Values estimated by a neural network for real and hypothetical materials (not first-principles results)

Ba4Ca4Tl2Cd3Hg3 (P2/m, monoclinic) by ML-GGA-PBEsol => phonon-limited resistivity at 300 K 109 μΩ cm
film of Pd(111) on BaO-terminated cubic perovskite-structured BaZrO3(001) by ML-r2SCAN+rVV10 with HSE06 band edges => electron barrier 2.49 eV
Tb9Mg5Tl4Cd6F6 (Pm, monoclinic) by ML-r2SCAN meta-GGA => plasma frequency 2.42 eV
Si3N4 (Fd-3m, cubic), In-for-Si substitution by ML-HSE06 hybrid DFT (remark: further charges may be stable) => transition level above valence band (0/-1) 0.64 eV
amorphous As26Sb6Se55S13 (at.%) by an ML model of a learned potential => density 4.14 g/cm³
Ti3VWSe12 (C2/m, monoclinic) by ML-r2SCAN+rVV10 => estimated band gap 0.00 eV
Bi0.5Y0.5ScO3/SrTi0.5Hf0.5O3 heterojunction on a (001) PbTiO3 substrate by an ML model of a dielectric-dependent hybrid + SOC (remark: this method failed a lab check) => hole barrier from the first layer into the second 1.22 eV
Hf3Mg8Si4Mo3W6(110) surface (I-4, tetragonal) by ML-r2SCAN meta-GGA => surface energy 1.63 J/m2
Pm-3m LaMg(110)/P2/c LuTaO4(010) by ML-r2SCAN+rVV10 with HSE06 band edges (remark: this method failed a lab check) => electron barrier 0.69 eV
AuV/a-SiO2 interface by ML-r2SCAN meta-GGA (remark: a learned potential made the glass) => unrelaxed work of separation 0.31 J/m²
GaAl2Te3 (C2/m, monoclinic) by ML-r2SCAN meta-GGA => mean electron mass 0.49 m_e
Ca2MgIn (Fm-3m), neutral Mg vacancy, Mg-rich by ML-r2SCAN+rVV10 => defect formation energy 0.45 eV